Predictions of a model fitted to DFT for possibly hypothetical materials (not first-principles results)

Formula, Method, Remark, Interfacial work of separation [J/m2]
"Cmcm Hf3AlN(001) on P4/mmm CuAu(110), fit 2", ML-r2SCAN+rVV10, this method failed a lab check, 3.37